Estimated by a model fitted to DFT

Compound  Method  Remark  Work of separation [J/m²]
Y$_{4}$C$_{5}$ (010) grown on MgPd (110)  estimated r2SCAN+rVV10  -  2
P4/mbm V3B2(100) on R-3m RbNdSe2(10-14)  estimated r2SCAN+rVV10  this method failed a lab check: work of separation  1.6
Fm-3m HfO2(110) on C2/m BaBiO3(10-1)  estimated r2SCAN+rVV10  -  2
CoAl (110) grown on WN (0001)  estimated r2SCAN+rVV10  -  5.5
Hf (0001) grown on SrGa$_{4}$O$_{7}$ (100)  estimated r2SCAN+rVV10  this method failed a lab check: work of separation  3.5
BaNbO$_{3}$ (110) grown on Al (111)  estimated r2SCAN+rVV10  -  1.2
TiS$_{2}$ (0001) grown on AgBr (100)  estimated r2SCAN+rVV10  -  0.5
SnO$_{2}$ (100) grown on SrIn$_{2}$O$_{4}$ (001)  estimated r2SCAN+rVV10  -  1.8
Ni$_{3}$B (010) grown on BaI$_{2}$ (100)  estimated r2SCAN+rVV10  this method failed a lab check: work of separation  1
Hf$_{5}$Si$_{3}$ (10-11) grown on hexagonal Co (10-11)  estimated r2SCAN+rVV10  -  4
C2/m Ga4GeO8(001) on F-43m CdS(100)  estimated r2SCAN+rVV10  -  0.6
LaRh (001) grown on HfSe$_{2}$ (0001)  estimated r2SCAN+rVV10  this method failed a lab check: work of separation  1.1
LaCu$_{2}$ (10-11) grown on NbGa$_{3}$ (112)  estimated r2SCAN+rVV10  -  2.6
TmTl (111) grown on TbTe (100)  estimated r2SCAN+rVV10  -  1.3
Be (0001) bonded to MoN (10−11)  estimated r2SCAN+rVV10  this method has passed no lab check, and failed one on pairs that react  3.4
InSb (111)A grown on K$_{2}$SiF$_{6}$ (111)  estimated r2SCAN+rVV10  -  0.2
NdZn (100) grown on PrHg (100)  estimated r2SCAN+rVV10  -  2.9
Cu$_{3}$Sn (001) grown on CrB (111)  estimated r2SCAN+rVV10  -  2.2
Pm-3m FeRh(110) on Fd-3m C(110)  estimated r2SCAN+rVV10  this method failed a lab check: work of separation  4.2
Pm-3m MgAg(110) on Pm-3m ZrRu(100)  estimated r2SCAN+rVV10  -  3.1
P-6m2 NbN(10-12) on P6/mmm ZrB2(10-11)  estimated r2SCAN+rVV10  -  3.8
P-3m1 CaI2(0001) on P3121 Se(10-10)  estimated r2SCAN+rVV10  -  0.2
cubic SrZrO$_{3}$ (110) grown on Mg$_{2}$GeO$_{4}$ (110)  estimated r2SCAN+rVV10  -  3.2
ScSb (100) grown on Sr$_{4}$As$_{2}$O (001)  estimated r2SCAN+rVV10  this method failed a lab check: work of separation  0.6